Machine-learning estimates, not calculations

Calculations on Co2MnSi(110) [Fm-3m] on top of Au(111) [Fm-3m] with ML-estimated r²SCAN+rVV10 yield an ideal work of separation (W_sep) of 2.85 J/m2.
Calculations on NbGa3(101) [I4/mmm] on top of ScGe2(010) [Cmcm] with ML-estimated r²SCAN+rVV10 yield an ideal work of separation (W_sep) of 2.5 J/m2.
With ML-estimated r²SCAN+rVV10, we obtain for P63mc MgTe(11-20) on P63mc ZnO(11-20) an ideal work of separation (W_sep) of 0.97 J/m2.
Calculations on Pt2Si(101) [I4/mmm] on top of LaSb(100) [Fm-3m] with ML-estimated r²SCAN+rVV10 yield an ideal work of separation (W_sep) of 1.97 J/m2.
Calculations on Cd(0001) on Ti-ended Ti2SC(0001) (211 MAX structure) with ML-estimated r²SCAN+rVV10 (remark: this method has passed no lab check, and failed one on pairs that react) yield a separation work of 2.93 J/m2.
Calculations on Er(10-10) [P63/mmc] on top of CaHBr(001) [P4/nmm] with ML-estimated r²SCAN+rVV10 (remark: this method failed a lab check: work of separation) yield an ideal work of separation (W_sep) of 0.41 J/m2.
With ML-estimated r²SCAN+rVV10, we obtain for CrO2(100) [P42/mnm] on top of SrAgP(10-12) [P63/mmc] (remark: this method failed a lab check: work of separation) an ideal work of separation (W_sep) of 1.82 J/m2.
Calculations on MgPd(110) [Pm-3m] on top of TeO2(101) [P41212] with ML-estimated r²SCAN+rVV10 (remark: this method failed a lab check: work of separation) yield an ideal work of separation (W_sep) of 1.85 J/m2.
With ML-estimated r²SCAN+rVV10, we obtain for NiAl(110) [Pm-3m] on top of AuSn(10-10) [P63/mmc] an ideal work of separation (W_sep) of 1.85 J/m2.
With ML-estimated r²SCAN+rVV10, we obtain for Pm-3m CoAl(111) on Pnma PdGe(111) an ideal work of separation (W_sep) of 4 J/m2.
Calculations on Ca4Bi2O(001) [I4/mmm] on top of ZrO2(100) [Pca21] with ML-estimated r²SCAN+rVV10 yield an ideal work of separation (W_sep) of 0.85 J/m2.
Calculations on WC(10-11) [P-6m2] on top of Ti6Ge5(010) [Ibam] with ML-estimated r²SCAN+rVV10 yield an ideal work of separation (W_sep) of 3.79 J/m2.
With ML-estimated r²SCAN+rVV10, we obtain for YAg(100) [Pm-3m] on top of Si2CN4(100) [Aea2] (remark: this method failed a lab check: work of separation) an ideal work of separation (W_sep) of 2.32 J/m2.
With ML-estimated r²SCAN+rVV10, we obtain for FeNi3(100) [Pm-3m] on top of LaTe(100) [Fm-3m] an ideal work of separation (W_sep) of 2.15 J/m2.
Calculations on the Mo2N(100)–Pb(001) interface with ML-estimated r²SCAN+rVV10 (remark: this method has passed no lab check, and failed one on pairs that react) yield a separation work of 1.65 J/m2.
Calculations on R-3m Ti5Al2C3(0001) on P63/mmc Cd(0001) with ML-estimated r²SCAN+rVV10 yield an ideal work of separation (W_sep) of 3.05 J/m2.
Calculations on the β-gallia-structured Al2O3(100)–Cr(110) interface with ML-estimated r²SCAN+rVV10 (remark: this method failed a lab check: a work of adhesion's change between two substrates) yield a separation work of 0.8 J/m2.
Calculations on the 4H-structured SiC(11−20)–Li(110) interface with ML-estimated r²SCAN+rVV10 (remark: this method failed its lab check) yield a separation work of 2.43 J/m2.
Calculations on the Si2N2O(010)–Ni(001) interface with ML-estimated r²SCAN+rVV10 (remark: this method failed its lab check) yield a separation work of 2.63 J/m2.
Calculations on W2C(010) [Pbcn] on top of Cd(0001) [P63/mmc] with ML-estimated r²SCAN+rVV10 yield an ideal work of separation (W_sep) of 2.44 J/m2.
With ML-estimated r²SCAN+rVV10, we obtain for Cu2O(111) [Pn-3m] on top of Sc2O2S(0001) [P63/mmc] an ideal work of separation (W_sep) of 1.19 J/m2.
With ML-estimated r²SCAN+rVV10, we obtain for MoO2(100) [P42/mnm] on top of MnTiO3(01-12) [R-3] (remark: this method failed a lab check: work of separation) an ideal work of separation (W_sep) of 2.01 J/m2.
Calculations on GaN(100) [F-43m] on top of MgB4(100) [Pnma] with ML-estimated r²SCAN+rVV10 yield an ideal work of separation (W_sep) of 2.69 J/m2.
With ML-estimated r²SCAN+rVV10, we obtain for the NbC(110)–Mg(0001) interface (remark: this method has passed no lab check, and failed one on pairs that react) a separation work of 2.84 J/m2.
With ML-estimated r²SCAN+rVV10, we obtain for Im-3m V(100) on P213 ZrOS(100) (remark: this method failed a lab check: work of separation) an ideal work of separation (W_sep) of 2.92 J/m2.
With ML-estimated r²SCAN+rVV10, we obtain for the graphite-structured C(0001)–Rh(111) interface (remark: this method failed its lab check) a separation work of 0.83 J/m2.
With ML-estimated r²SCAN+rVV10, we obtain for Tl(0001) [P63/mmc] on top of MnTe(0001) [P63/mmc] (remark: this method failed a lab check: work of separation) an ideal work of separation (W_sep) of 0.5 J/m2.
Calculations on Pt(100) [Fm-3m] on top of Ni2Ge(101) [Pnma] with ML-estimated r²SCAN+rVV10 yield an ideal work of separation (W_sep) of 3.97 J/m2.